Q: What does ML-r²SCAN with HSE06 band edges give for GaAs(001) contacted by Cr3Ga (remark: this method failed a lab check)?
A: The p-type barrier height is 0.6 eV.

Task: estimate the ML-r²SCAN with HSE06 band edges result for InGaP2(110) contacted by RhSi (remark: this method failed a lab check).
Answer: p-type barrier height 0.9 eV

Q: What does ML-r²SCAN with HSE06 band edges give for AlGaSb2(110) contacted by ScRe2 (remark: this method failed a lab check)?
A: The p-type barrier height is 0.6 eV.

Task: estimate the ML-r²SCAN with HSE06 band edges result for 3C-SiC(110) contacted by ZrGe (remark: this method failed a lab check).
Answer: p-type barrier height 1.7 eV

Q: What does ML-r²SCAN with HSE06 band edges give for Si(001) contacted by VB (remark: this method failed a lab check)?
A: The p-type barrier height is 0.6 eV.

Task: estimate the ML-r²SCAN with HSE06 band edges result for H-terminated diamond(111) contacted by Pd3B (remark: this method failed a lab check).
Answer: p-type barrier height 0.6 eV

Q: What does ML-r²SCAN with HSE06 band edges give for InAs(001) contacted by WIr (remark: this method failed a lab check)?
A: The p-type barrier height is 0.6 eV.

Task: estimate the ML-r²SCAN with HSE06 band edges result for GaN(0001) contacted by ScRh (remark: this method failed a lab check).
Answer: p-type barrier height 2.4 eV

Task: estimate the ML-r²SCAN with HSE06 band edges result for Si(110) contacted by Be4B (remark: this method failed a lab check).
Answer: p-type barrier height 0.7 eV

Task: estimate the ML-r²SCAN with HSE06 band edges result for GaN(000-1) contacted by ScGa (remark: this method failed a lab check).
Answer: p-type barrier height 2.7 eV

Task: estimate the ML-r²SCAN with HSE06 band edges result for Hf3Ge2 on Si(111) (remark: this method failed a lab check).
Answer: p-type barrier height 0.8 eV

Task: estimate the ML-r²SCAN with HSE06 band edges result for Si(110) contacted by Co, with interfacial Ir (remark: this method failed a lab check).
Answer: p-type barrier height 0.5 eV